Properties predicted by machine learning

crystal & space group & theory & electron-polaron binding energy E$_b$ [meV] \\
\hline
Al$_2$As$_4$BeGe$_2$ & P2$_1$/c & ML-r2SCAN+rVV10 and r2SCAN & 4 \\
N$_2$Sc$_2$Se$_2$Si & Pm & ML-r²SCAN & 87 \\
Br$_3$CaRb & Pna2$_1$ & ML-r2SCAN+rVV10 and r2SCAN & 69 \\
Ca$_3$N$_4$Sc$_2$ & C2/c & ML-r²SCAN & 99 \\
Al$_4$GeO$_{14}$Si$_3$ & P2$_1$/c & ML-r²SCAN & 180 \\
Rb$_2$H$_{10}$C$_3$SBr$_4$ & Cmc2$_1$ & ML-r2SCAN+rVV10 and r2SCAN & 87 \\
Li$_4$MnN$_6$PaU & I-4m2 & ML-r²SCAN & 121 \\
BaCuOSbSe$_2$ & P2$_1$/m & ML-r²SCAN & 42 \\
Ag$_2$MgSe$_4$Zr & I-42m & ML-r2SCAN+rVV10 and r2SCAN & 24 \\
Ag$_2$CdS$_2$Se$_2$Sn & C2 & ML-r2SCAN+rVV10 and r2SCAN & 6 \\
KO$_{12}$P$_4$Y & C2/c & ML-r²SCAN & 177 \\
PRuS & P2$_1$/c & ML-r²SCAN & 14 \\